# Approximate values from a learned model for known or invented materials (not simulated directly)

Crystal	Space group	Method	Result
ordered SrW₀.₅Mo₀.₅O₄	I4̄, tetragonal	ML-r2SCAN	electronic permittivity 3.45
barium scandium nitride Ba₃ScN₃	Pnma, orthorhombic	ML-r2SCAN	electronic permittivity 6.79
Cu₂GaBSe₄	I4̄, tetragonal	ML-r2SCAN	electronic permittivity 9.0
Cr₂TeSeBr₂	P1̄, triclinic	ML-r2SCAN+rVV10 and HSE06	electronic permittivity 7.64
Nd₂CuO₄ (neodymium copper oxide)	Cmce, orthorhombic	ML-r2SCAN and HSE06	electronic permittivity 4.68
BaMn(PO4)2	Ama2	ML-HSE06	electronic permittivity 3.47
Sc2Te3	R-3m	ML-r2SCAN	electronic permittivity 10.0
ordered In₀.₅Ga₀.₂₅Al₀.₂₅Te	C2, monoclinic	ML-HSE06	electronic permittivity 11.2
Ba₅(PO₄)₃At	Pmn2₁, orthorhombic	ML-HSE06	electronic permittivity 3.00
RbNaMnB₂F₁₀	R3̄m, rhombohedral	ML-HSE06	electronic permittivity 1.86
AlIn2As3S9	Cm	ML-HSE06	electronic permittivity 6.46
Be₂ZnSi₂Ag₂TeSe₇	P1̄, triclinic	ML-r2SCAN	electronic permittivity by r2SCAN 6.67
LaZr₃Al₂N₃O₆	P1̄, triclinic	ML-r2SCAN	electronic permittivity by r2SCAN 5.21
NdVO₄ (neodymium orthovanadate)	C2/m, monoclinic	ML-r2SCAN	electronic permittivity by r2SCAN 3.77
Na2ZnCr4O14·2H2O	P-1	ML-r2SCAN	electronic permittivity 3.18
sodium hafnium oxide Na₄Hf₅O₁₂	P3̄m1, trigonal	ML-r2SCAN	electronic permittivity 3.57
SnTaO4	P2/c	ML-HSE06	electronic permittivity 4.83
titanium rhenium oxide TiReO₄	C2/m, monoclinic	ML-r2SCAN	electronic permittivity 10.2
Zn₃GaB₆PO₁₂	R3m, rhombohedral	ML-r2SCAN	electronic permittivity 3.45
indium molybdenum tin fluoride InMoSnF₆	Cm, monoclinic	ML-HSE06	electronic permittivity 3.14
RuP2	Pm	ML-r2SCAN	electronic permittivity by r2SCAN 18.0
potassium yttrium scandium sulfide K₃Y₂ScS₆	C2, monoclinic	ML-r2SCAN	electronic permittivity 4.64
nickel rhodium fluoride NiRhF₄	P1̄, triclinic	ML-r2SCAN+U and HSE06	electronic permittivity 3.15
K3NaCu2Sb2Se8	P42/m	ML-r2SCAN	electronic permittivity by r2SCAN 6.05